Machine-learning estimates for possibly hypothetical materials (not first-principles results).

Crystal  Theory  Remark  Work of separation [J/m2]
bilayer Cu3S2O6Br2  ML-r2SCAN+rVV10  this method failed a lab check  0.246
bilayer MnPS4  ML-r2SCAN+rVV10  this method failed a lab check  0.256
bilayer ZnSO3(H2O)  ML-r2SCAN+rVV10  this method failed a lab check  0.365
bilayer NaTi2O4(OH)  ML-r2SCAN+rVV10  this method failed a lab check  0.502